Estimates, from a fitted model

# ML-estimated highest optical mode frequency [cm⁻¹]; ML-estimated Debye temperature θ_D [K]; ML-estimated formation energy [eV/atom]; ML-estimated total thermal conductivity [W/(m K)]
NbAg(PS3)2 | 620 230 -0.52 1.8
K2V2SO9 | 1200 320 -2.20 1.7
cesium yttrium tin chloride Cs2YSnCl9 | 350 150 -2.03 0.52
CsNOZr | 820 260 -2.09 2.6
potassium lithium fluoride K0.2Li0.8F | 400 540 -3.16 4.5
F8Fe2Mn | 610 370 -2.63 3.2
AlTiI5O16 | 900 290 -1.01 1.3
erbium bismuth oxide ErBiO3 | 620 290 -2.56 1.5
Ti3SiSe6O20 | 1000 350 -1.77 1.6
cesium hexafluorostannate(IV) | 560 170 -2.98 1.7
AlBi3(LuS3)4 | 410 230 -1.39 0.74
barium vanadium zinc oxide Ba3V2ZnO9 | 860 360 -2.89 1.9
lithium thulium oxide | 610 430 -3.28 5.2
SFeF6 | 790 250 -1.95 1.4
CsYO2 | 470 340 -2.98 2.4
ZrIn6H7S3N5 | 2000 270 -0.40 2.4